Values estimated by a neural network for real and hypothetical materials (not simulated directly).

[ML-r²SCAN] Au2Pb on AlAs (001): interface energy E_int = 0.49 J m-2
[ML-HSE06] (101)-oriented LiCuSnTe2 surface (Pnma), from the bulk band edges: VBM depth below vacuum = 4.42 eV
[ML-GGA-PBEsol] NiPd3Ru5 (Cm): ρ(300 K) = 28.0 micro-ohm cm
[ML-r2SCAN+rVV10] C8H4F4N2O4 (C2/c): effective mass of a hole (m*h) = 7.5 m_e
[ML-r2SCAN with HSE06 band edges] ordered Mg0.5Cd0.5Sb (P212121), substitutional silicon on the antimony site (Si_{Sb}) (remark: further charges may be stable): acceptor level (0/-) above Ev = 0.01 eV
[ML-r2SCAN with HSE06 band edges] Ir2P on 6H-SiC (000-1) (remark: this method failed a lab check): φBn = 0.91 eV
[ML-r²SCAN] Y2MnRu3 (R-3m): plasma energy = 3.55 eV
[ML-r2SCAN with hybrid band edges] amorphous Ti0.8Zn0.2O1.8 on GaN (remark: a learned potential made the glass; this method failed a lab check): conduction-edge offset (Ti0.8Zn0.2O1.8 relative to GaN) = 0.77 eV
[ML-r2SCAN+U and HSE06] CuNiAs4O12 (C2): ε(0) = 7.9
[ML-r2SCAN+rVV10 with HSE06 band edges] I4/mcm Pt3Ge (211) contact on F-43m BAs (110) (remark: this method failed a lab check): φBn = 1.38 eV
[an ML model of a dielectric-dependent hybrid + spin-orbit coupling] KTaO3–Bi0.5La0.5GaO3 heterointerface (substrate: Sr0.5Pb0.5Sn0.75Ti0.25O3(001)) (remark: this method failed a lab check): valence band offset (KTaO3 relative to La0.5Bi0.5GaO3) = -0.60 eV
[ML-r²SCAN] YBCO-247 (Ba4Y2Cu7O14) (remark: without LO-TO splitting): highest optical phonon frequency at Γ = 638 cm-1